crystal, functional, remark, electron tunneling barrier [eV]
Nb0.6Ge0.4O2.3 in contact with GaN, ML-r2SCAN with hybrid band edges, a learned potential made the glass; this method failed a lab check, 1.1
In0.5Ba0.5O1.71N0.19 in contact with Si, ML-r2SCAN with hybrid band edges, a learned potential made the glass; this method failed a lab check, 0.0